Estimates, from a fitted model

# ML-estimated electrical resistivity [μΩ-cm]; ML-estimated bulk modulus B [GPa]; ML-estimated volume per atom [Å³ per atom]
GdAl₀.₄₈Si₁.₅₂ is 77, 86, 19.82
Zr₂Tl₅ is 58, 74, 23.8
La3Sn13Ir4 is 85, 96, 23.3
Mn4P is 220, 120, 12.35
SrCaCo4As4 is 72, 63, 17.36
Y₂Al₃Ni is 50.0, 85, 19.38
Mn₅Ge₄ is 225, 101, 14.02
ScV₆Si₆ is 97, 170, 13.76